# Output of a DFT surrogate for materials that may not exist (not calculations)

tetragonal La2Sc2SnGeO5 (#129); ML-DFT-r2SCAN; D_calc 5.6 g cm⁻³
cubic MgSn4Au (#216); ML-DFT-r2SCAN; D_calc 7.2 g cm⁻³